Properties predicted by machine learning for known or invented materials:

ML-r²SCAN predicts that GaAl2BN4 [P42/mmc] has a bulk modulus B0 of 223 GPa.
ML-r²SCAN gives a (3 0 1) slab of magnesium orthotitanate (Mg2TiO4) [I4/mmm, #139] a surface energy of 0.98 J m⁻².